Approximate values from a learned model for known or invented materials.

With ML-r2SCAN+rVV10, we obtain for tetragonal CsPb2I5 [I4/mcm] an electron band mass of 0.44 m₀. With ML-r2SCAN+rVV10, we obtain for the Os (0001)/α-In2Se3 monolayer (tetrahedral In down) contact an unrelaxed work of separation W_sep of 2.60 J/m^2. With an ML model of a learned potential, we obtain for Sc0.52Ge0.27As0.21 glass a density ρ of 4.10 g/cm³. With ML-r2SCAN+rVV10 with HSE06 band edges, we obtain for cubic TaC (100) on top of orthorhombic InGaN2 (010) [wurtzite (10-10)] (remark: this method failed a lab check) a Schottky barrier height for electrons of -0.03 eV. Calculations on KTaO3/Ca0.5Pb0.5ZrO3 on KTaO3(001) with an ML model of a dielectric-dependent hybrid with spin–orbit coupling (remark: this method failed a lab check) yield a valence band offset ΔEv (positive if lower in Ca0.5Pb0.5ZrO3) of -1.17 eV. With ML-r²SCAN, we obtain for the (10-11) surface of K3NaGe4O6 [R3] a surface energy of 0.50 J/m^2. Calculations on InxGa1−xAs (x = 0.875)/In0.6875Ga0.3125As0.125P0.875, pseudomorphic on InP(110) with ML-HSE06 with spin–orbit coupling (remark: this method failed a lab check) yield a valence band offset ΔEv (positive if lower in In0.6875Ga0.3125As0.125P0.875) of 0.45 eV. With ML-r2SCAN+rVV10, we obtain for Cs2GeOS2 [C2/m] an estimated VBM–CBM gap of 3.38 eV. Calculations on Na_Al in hexagonal aluminum nitride [P63mc] with ML-PBE0 (remark: further charges may be stable) yield a charge-state transition level (0/+1) referenced to the VBM of 0.83 eV. With ML-r²SCAN, we obtain for O-terminated diamond (001) contacted by BeAu an interfacial energy γ of -4.47 J/m^2. With ML-r2SCAN+U, we obtain for monoclinic ZnGe2VO6 [P21/c] a mh of 18.9 m₀. With ML-r²SCAN, we obtain for tetragonal Ni4Pd7Zn [P4/mmm] a Drude plasma frequency of 5.37 eV.